Values estimated by a neural network for possibly hypothetical materials.

TbB3O6 (No. 72), neutral vacancy on the B sublattice, μ_B at the B-rich limit
functional: ML-DFT (r2SCAN)
formation energy: 9.83 eV

V3RhIr2 (No. 123), neutral vacancy on the Ir sublattice, μ_Ir at the Ir-rich limit
functional: ML-DFT (r2SCAN)
formation energy: 3.06 eV

TaMg2 (No. 62), neutral vacancy on the Ta sublattice, μ_Ta at the Ta-rich limit
functional: ML-DFT (r2SCAN)
formation energy: 1.84 eV

MoPd2Au4 (No. 107), neutral vacancy on the Mo sublattice, μ_Mo at the Mo-rich limit
functional: ML-DFT (r2SCAN)
formation energy: 0.60 eV

LuSbSe3 (No. 163), neutral vacancy on the Se sublattice, μ_Se at the Se-rich limit
functional: ML-HSE06+D3
formation energy: 2.47 eV

CeCu3S4 (No. 121), neutral vacancy on the Ce sublattice, μ_Ce at the Ce-rich limit
functional: ML-DFT (r2SCAN)
formation energy: 7.17 eV

SrGa2O4 (Pnma), neutral Sr vacancy, Sr-rich
functional: ML-DFT (r2SCAN)
formation energy: 8.02 eV

Hf4Zn7FeNi28O40 (P3m1), neutral O vacancy, O-rich
functional: ML-r2SCAN+U
formation energy: 4.07 eV

UTi2C3 (No. 70), neutral vacancy on the C sublattice, μ_C at the C-rich limit
functional: ML-DFT (r2SCAN)
formation energy: 1.35 eV

Zr3TeO8 (No. 1), neutral vacancy on the Zr sublattice, μ_Zr at the Zr-rich limit
functional: ML-r2SCAN+U
formation energy: 11.73 eV

Sc2Zr2O7 (C2/m), neutral Sc vacancy, Sc-rich
functional: ML-DFT (r2SCAN)
formation energy: 14.31 eV

Cu3SiO5 (Pmn21), neutral O vacancy, O-rich
functional: ML-DFT (r2SCAN)
formation energy: 3.04 eV